Estimates for ideal, clean interfaces

Formula; Functional; Remark; Work of separation [J/m²]
KHoS2(0001) [R-3m] on a ZnAl2S4(111) [Fd-3m] substrate; ML-r²SCAN+rVV10; -; 0.96
YB2(10-11) [P6/mmm] on a PdSb2(100) [Pa-3] substrate; ML-r²SCAN+rVV10; -; 1.76
WSi2(001) [I4/mmm] on a KBr(110) [Fm-3m] substrate; ML-r²SCAN+rVV10; this method failed a lab check: work of separation; 0.4
Ti5Si4(001) [P4_12_12] on a ThRh3(100) [Pm-3m] substrate; ML-r²SCAN+rVV10; -; 5.83
HfO2(111) [Fm-3m] on a C(100) [Fd-3m] substrate; ML-r²SCAN+rVV10; -; 2.31
Ba2MgWO6(110) [Fm-3m] on a CoF2(100) [P4_2/mnm] substrate; ML-r²SCAN+rVV10; -; 1.59
P4/nmm NdOBr(001) on I-42d CuInSe2(110); ML-r²SCAN+rVV10; -; 0.24
ZnGa2O4(111) [Fd-3m] on a TiO2(110) [P4_2/mnm] substrate; ML-r²SCAN+rVV10; -; 1.24
NiS(11-20) [R3m] on a CaTi2O4(021) [Cmcm] substrate; ML-r²SCAN+rVV10; -; 3.26
HfSi2(010) [Cmcm] on a Ta2C(0001) [P-3m1] substrate; ML-r²SCAN+rVV10; -; 5.16
Li(100) [Im-3m] on a NbIr3(100) [Pm-3m] substrate; ML-r²SCAN+rVV10; -; 3.37
P3121 Te(10-10) on P42/mnm MgSb2O6(100); ML-r²SCAN+rVV10; -; 0.41
Pt(111) [Fm-3m] on a CaI2(0001) [P-3m1] substrate; ML-r²SCAN+rVV10; this method failed a lab check: work of separation; 0.51
IrO2(101) [P4_2/mnm] on a FeNi(001) [P4/mmm] substrate; ML-r²SCAN+rVV10; -; 4.7
RbSmO2(0001) [R-3m] on a Ba2CaWO6(101) [I4/m] substrate; ML-r²SCAN+rVV10; -; 0.96
NiSi2(110) [Fm-3m] on an Ag(111) [Fm-3m] substrate; ML-r²SCAN+rVV10; -; 1.95